Estimated by a model fitted to DFT

compound & space group & system & method & remark & result \\
\hline
ZrSiO4 & I41/amd & nearest-neighbour configuration of C substituting for O and a single Li atom replacing Si & estimated HSE06 & - & pair binding energy (C_O(+1) + Li_Si(-3) → C_O–Li_Si(-2)) 2.22 eV \\
BeO & P63mc & arsenic migration by the vacancy mechanism, wurtzite, on O's site, paired with a vacancy of O, charge -1 & ML-predicted r2SCAN & - & migration energy 4.96 eV \\
3C-SiC & F-43m & Se replacing a Si atom paired with an extra, interstitial F atom & ML-predicted HSE06 & - & binding energy (Fermi level at mid-gap) 1.22 eV \\
diamond cubic Si & - & 1NN complex of the Na interstitial with one Li atom in place of a host Si atom & ML-HSE06 & shallow levels aren't counted & +1/0 thermodynamic level (from VBM) 0.04 eV \\
rutile SnO2 & - & I on O's site next to S on O's site & estimated HSE06 & - & fixed-charge binding energy (q = +5) -0.42 eV \\
hexagonal GaN & - & Re occupying one Ga site as a nearest neighbour of substitutional Ca on the Ga site & ML-estimated HSE06 & - & stabilization energy of the pair in Ca_Ga(-1) + Re_Ga(0) → Ca_Ga–Re_Ga(-1) 0.29 eV \\
bulk 2H-MoS2 & - & nearest-neighbour configuration of Al substituting for Mo and one N atom in place of a host S atom & ML-predicted HSE06 & shallow levels aren't counted & transition level for 0/-1 relative to the VBM 0.15 eV \\
monoclinic HfO2 & - & I on the O site beside a Cu atom occupying a Hf site & ML-HSE06 & shallow levels aren't counted & +4/+2 charge-state transition energy above the VBM 0.75 eV \\